Estimated by a model fitted to DFT

[ML-estimated r2SCAN+rVV10] RuAs2 (001)/SrCN2 (11-20): work of separation (WoS) = 0.95 J/m²
[ML-estimated r2SCAN+rVV10] InGaSb2 (100) [zincblende (110)]/RbNdSe2 (10-14): work of separation (WoS) = 0.42 J/m²